* ordered Ba0.5Sr0.5C9N9 (Amm2, No. 38): ML-r²SCAN average linear thermal expansivity at T = 300 K 14.1 ×10⁻⁶ K⁻¹
* Ca2AgGe2 (C2/m): ML-r²SCAN average linear thermal expansivity at T = 300 K 16.1 ×10⁻⁶ K⁻¹
* Pd-Sn compound PdSn3 (I4/mmm, No. 139): ML-r2SCAN, quasi-harmonic to first order direction-averaged linear expansion coefficient αL(300 K) computed with the r2SCAN functional 17.9 ×10⁻⁶ K⁻¹
* Ni2W3O8 (nickel tungsten oxide) (P63mc, No. 186): ML-r2SCAN+U average linear thermal expansivity at T = 300 K 4.7 ×10⁻⁶ K⁻¹
* Dy3FeCu2Sb4 (dysprosium iron copper antimonide) (C2, No. 5): ML-r2SCAN, quasi-harmonic to first order direction-averaged linear expansion coefficient αL(300 K) computed with the r2SCAN functional 13.4 ×10⁻⁶ K⁻¹
* Y4In4S9O3 (P21): ML-r²SCAN average linear thermal expansivity at T = 300 K 8.8 ×10⁻⁶ K⁻¹
* Lu3LaC (Pm-3m): ML-r2SCAN, quasi-harmonic to first order direction-averaged linear expansion coefficient αL(300 K) computed with the r2SCAN functional 7.7 ×10⁻⁶ K⁻¹
* Ge3SbC2 (C2/m, No. 12): ML-r2SCAN+rVV10, quasi-harmonic to first order direction-averaged linear expansion coefficient αL(300 K) computed with the r2SCAN functional 6.7 ×10⁻⁶ K⁻¹